Task: estimate the ML-r2SCAN+rVV10 result for SrCaTl2Au2F16 (space group P1, #1).
Answer: electron effective mass 3 m_e

Q: What does ML-r2SCAN+rVV10 give for WO(Te2O5)(TeO3) (space group Cc, #9)?
A: The electron effective mass is 2.2 m_e.

Q: What does ML-r2SCAN give for La4O3N2 (space group C2/m, #12)?
A: The electron effective mass is 0.9 m_e.

Q: What does ML-r2SCAN+rVV10 give for Ag2GeI2Cl2 (space group I4/mmm)?
A: The electron effective mass is 0.3 m_e.

Q: What does ML-r2SCAN+rVV10 give for K2RuBr4F2 (space group C2/m)?
A: The electron effective mass is 21 m_e.

Task: estimate the ML-r2SCAN result for RbKH2 (space group P4/nmm, #129).
Answer: electron effective mass 0.6 m_e

Q: What does ML-r2SCAN give for Ra3Mo2O9 (space group R-3c)?
A: The electron effective mass is 5 m_e.

Q: What does ML-r2SCAN give for Fr2Ca3Te4 (space group Ibam)?
A: The electron effective mass is 0.4 m_e.